Surrogate-model predictions

| Compound | Case | Method | Binding energy at E_F = the conduction band's bottom [eV] |
|---|---|---|---|
| monoclinic HfO2 | single Li interstitial adjacent to F on the O sublattice | ML-estimated HSE06 | 0.57 |